Estimates for ideal, clean interfaces

ML-estimated r2SCAN+rVV10 gives the fcc Th(100)/L21 Co2MnAl(100) interface a work of separation of 3.51 J/m². ML-estimated r2SCAN+rVV10 gives the hexagonal Ti2InN(0001)/B2 YAg(110) interface a work of separation of 3.07 J/m². ML-estimated r2SCAN+rVV10 gives the L12 ThRh3(110)/fcc Cu(110) interface a work of separation of 3.6 J/m². ML-estimated r2SCAN+rVV10 gives the rhombohedral Ni3S2(21-31)/orthorhombic CaCl2(010) interface (remark: this method failed a lab check: work of separation) a work of separation of 0.45 J/m². ML-estimated r2SCAN+rVV10 predicts that the tetragonal Cr5B3(112)/orthorhombic ZrPtGe(100) interface has a work of separation of 4.62 J/m². ML-estimated r2SCAN+rVV10 gives the cubic YSb(100)/cubic InP(100) interface (remark: this method failed a lab check: work of separation) a work of separation of 1.23 J/m². ML-estimated r2SCAN+rVV10 gives the orthorhombic Nb3B4(001)/rock-salt KH(110) interface (remark: this method failed a lab check: work of separation) a work of separation of 1.21 J/m². ML-estimated r2SCAN+rVV10 gives Pm-3m Pd3Sn(100) on Pm-3m BaSnO3(110) (remark: this method failed a lab check: work of separation) a work of separation of 1.53 J/m². ML-estimated r2SCAN+rVV10 gives the tetragonal YSi2(101)/ε-GaSe(0001) interface (remark: this method failed a lab check: work of separation) a work of separation of 0.61 J/m². ML-estimated r2SCAN+rVV10 gives the tetragonal FePt(001)/tetragonal AlGaAs2(001) [zincblende (100)] interface (remark: this method failed a lab check: work of separation) a work of separation of 3.12 J/m². ML-estimated r2SCAN+rVV10 gives P-31m BaSb2O6(10-12) on Fm-3m RbI(110) a work of separation of 0.51 J/m². ML-estimated r2SCAN+rVV10 gives the cubic YPt3(100)/hexagonal Zr(10-11) interface a work of separation of 5.61 J/m².